Machine-learning estimates, not calculations

| crystal | functional | remark | work of separation [J/m²] |
|---|---|---|---|
| P6/mmm YSi2(11-20) on P6/mmm MgB2(10-10) | surrogate r2SCAN+rVV10 | - | 2.74 |
| CsCuO(110) deposited on ZnGa₂O₄(111) | surrogate r2SCAN+rVV10 | - | 1.7 |
| Cu₂SiSe₃(010) deposited on CuCl(110) | surrogate r2SCAN+rVV10 | - | 0.65 |
| TmTl(110) deposited on Li₂AgSb(110) | surrogate r2SCAN+rVV10 | this method failed a lab check: work of separation | 1.41 |
| tungsten carbide-type TaN(101̄0)–Ce(001) interface | surrogate r2SCAN+rVV10 | this method has passed no lab check, and failed one on pairs that react | 2.99 |
| ThRh₃(110) deposited on Li₂AgSb(110) | surrogate r2SCAN+rVV10 | this method failed a lab check: work of separation | 2.56 |
| P-3m1 PdTe2(0001) on Fm-3m SrF2(111) | surrogate r2SCAN+rVV10 | this method failed a lab check: work of separation | 0.32 |
| Fm-3m La(100) on P6222 TaGe2(10-11) | surrogate r2SCAN+rVV10 | - | 3.11 |
| InTe(110) deposited on SrTiO₃(110) | surrogate r2SCAN+rVV10 | this method failed a lab check: work of separation | 0.51 |
| YGa₂(101̄1) deposited on ZrRh₃(100) | surrogate r2SCAN+rVV10 | - | 3.98 |
| ZrB₂(101̄1) deposited on Ag₂F(101̄0) | surrogate r2SCAN+rVV10 | - | 2.55 |
| TiCoSb(110) deposited on TlBr(100) | surrogate r2SCAN+rVV10 | - | 0.64 |